Estimated by a model fitted to DFT

crystal & system & theory & result \\
\hline
diamond cubic elemental silicon & defect pair of a substitutional Se dopant and a Cu interstitial & estimated HSE06 & association energy (energy released on pairing) for (Se_Si-Cuᵢ)¹⁺ formed from Se_Si⁰ + Cuᵢ¹⁺ 0.64 eV \\
2H-aluminium nitride & defect pair of a Sn substitutional on Al and a C interstitial & surrogate HSE06 & association energy (energy released on pairing) for (Sn_Al-Cᵢ)²⁺ formed from Sn_Al¹⁺ + Cᵢ¹⁺ -0.47 eV \\